ML-r2SCAN+rVV10 gives Ga2 Se1 Te2 [#109] a rigidity modulus of 15.3 GPa. ML-r2SCAN predicts that InAl on amorphous ZrO2 (remark: a learned potential made the glass; this method failed a lab check) has an eWF of 3.74 eV. ML-HSE06 + spin-orbit coupling gives a ZnxCd1−xSe (x = 0.1875)/Al0.5625Ga0.4375As0.375Sb0.625 heterostructure on InP(001) (remark: this method failed a lab check) an E_c(Al0.5625Ga0.4375As0.375Sb0.625) - E_c(Zn0.1875Cd0.8125Se) of 1.10 eV. ML-r2SCAN with HSE06's shift gives a-Al0.67In0.17Si0.16O0.709N0.58 (remark: a learned potential made the glass; this method failed a lab check) a predicted optical band gap (Tauc) of 3.56 eV. ML-r2SCAN gives Cu2 Ga2 La7 N1 O1 Si1 [#8] a ħω_p of 1.70 eV. ML-r2SCAN+rVV10 predicts that TbLi(C2O4)(SO4)·H2O [C2/m] has an electron effective mass m* of 7.0 mₑ. ML-PBEsol + spin-orbit coupling predicts that Cd1 H2 Pt2 [#139] has a bulk resistivity at room temperature of 8.8 uOhm cm. ML-r2SCAN+U gives the neutral O vacancy in Co8 Cu1 Hg7 O20 [#46] (O-rich) an E_form of 1.27 eV. ML-HSE06 predicts that As1 Ba2 Li1 O1 [#11] has a ΔH_f of -1.70 eV per atom. ML-r2SCAN+rVV10 predicts that Mg3SiAs2Te2 [P-4m2] (temperature: 300) has a κ_L (avg., isotopically pure, 300 K, r2SCAN-BTE) of 11.1 W/mK. ML-r2SCAN+rVV10 gives SrMg2N2(10-11) on top of AlB2(10-12), lattice match 4 (remark: this method failed a lab check) a work of separation of 1.78 J/m². ML-r2SCAN predicts that Gd2Y6Ru3O6 [Imm2] has a compression modulus of 129 GPa. ML-r2SCAN gives Al2 Ba1 In4 Ni12 V2 [#194] a ħω_p of 2.17 eV. ML-r2SCAN+rVV10 gives Bi2Se3O10(100) on top of Cu3NbSe4(110) (remark: this method failed a lab check) a work of separation of 0.46 J/m². ML-r2SCAN with HSE06's shift gives a-As24Ge11Te65 (remark: a learned potential made the glass; this method failed a lab check) a predicted optical band gap (Tauc) of 0.68 eV. ML-r2SCAN gives the H31C30BrN8(11-20) surface [#187] a surface energy per unit area of 0.09 J/m². ML-r2SCAN+rVV10 gives Ag1 Al1 P2 S6 [#163] a rigidity modulus of 19.3 GPa. ML-r2SCAN gives the neutral O vacancy in As1 O6 Sb3 [#166] (O-rich) an E_form of 2.69 eV. ML-r2SCAN with HSE06 band edges predicts that C replacing P in Al1 Ca3 P3 [#62] (remark: further charges may be stable) has a trap level E_t − E_v (0/-) of 0.36 eV. ML-HSE06 gives C3 Cd3 O10 [#4] a predicted VBM–CBM gap of 4.66 eV. ML-HSE06 gives Fe replacing Zn in As4 Be1 Ge2 Zn1 [#82] (remark: further charges may be stable) a trap level E_t − E_v (0/-) of 0.95 eV. ML-r2SCAN predicts that the In1 S5 Se1 Ta1(1-11) surface [#2] (from the bulk band edges) has an ionization energy of 5.73 eV. ML-r2SCAN+rVV10 predicts that Na3 O1 Ta1 [#2] has a ΔH_f of -0.83 eV per atom. ML-r2SCAN gives Ni59Ta34B7 metallic glass (remark: a learned potential made the glass) a dens. of 12.67 g cm⁻³.